Values estimated by a neural network for real and hypothetical materials (not calculations):

[ML-r²SCAN+rVV10] amorphous C-H-Si (20 at.% H and 5 at.% Si, balance C, density 1.723 g/cm³) (remark: a learned potential made the glass): Young's modulus = 114 GPa
[ML-RPBE] (10-10)-oriented Mo2WC3 surface (space group P63/mmc, #194): adsorption energy of N by RPBE = -1.25 eV
[ML-r²SCAN] (001)-oriented CsGaP surface (space group C2/m, #12): ionization energy = 1.35 eV
[ML-r²SCAN+rVV10] TaAl3Tl4Se9O3 (space group P1, #1): formation energy = -1.16 eV per atom
[ML-r²SCAN] (0001)-oriented PbTa2O6 surface (space group P-31m, #162): adsorption energy of H by r2SCAN = 1.19 eV
[ML-r²SCAN] amorphous Ga0.57Sn0.43O1.71 (remark: a learned potential made the glass): static dielectric constant = 13.1
[ML-r²SCAN] GaY2B6 (space group R-3m), (0001) surface: work function = 4.45 eV
[ML-HSE06] BaCaCIBrN2 (space group C2/m): estimated band gap = 5.07 eV
[ML-r²SCAN] TiTl/a-HfSiO4 (remark: a learned potential made the glass): unrelaxed work of separation = 0.61 J/m²
[ML-r²SCAN+rVV10] Li6SbO5Cl (space group F-43m, #216): estimated band gap = 4.15 eV
[ML-r²SCAN with HSE06 band edges] Zn2GeSiP4 (space group I-4, #82), phosphorus vacancy (remark: further charges may be stable): transition level above valence band (0/-1) = 1.12 eV
[an ML model of a dielectric-dependent hybrid + spin-orbit coupling] silver niobate/LaAlxSc1−xO3 (x = 0.5) heterostructure on CaZrO3(001) (remark: this method failed a lab check): hole barrier from the first layer into the second = 0.92 eV
[ML-r²SCAN] crystalline Hf3Ti on amorphous Al2O3 (remark: a learned potential made the glass; this method failed a lab check): effective work function = 3.59 eV
[ML-HSE06] spinel Mg2GeO4, aluminum-for-germanium substitution (remark: further charges may be stable): transition level above valence band (0/-1) = 1.13 eV
[ML-r²SCAN] (10-14)-oriented Hf3Hg2Y5 surface (space group P-3m1, #164): work function = 3.29 eV
[ML-r²SCAN+rVV10] bilayer Bi3Te4 (remark: this method failed a lab check): work of separation = 0.332 J/m²